Predictions of a model fitted to DFT for possibly hypothetical materials.

Zn<sub>2</sub>SiS<sub>4</sub> (space group I-42d), Br incorporated on the S sublattice (BrS), optimal growth conditions for forming the defect by ML-r2SCAN with HSE06 band edges (remark: further charges may be stable) -> E<sub>form</sub> (E<sub>F</sub> at midgap) 1.16 eV
iron tetraphosphide (FeP<sub>4</sub>) (space group P2<sub>1</sub>/c), Se incorporated on the P sublattice (SeP), optimal growth conditions for forming the defect by ML-r2SCAN with HSE06 band edges (remark: further charges may be stable) -> E<sub>form</sub> (E<sub>F</sub> at midgap) 0.84 eV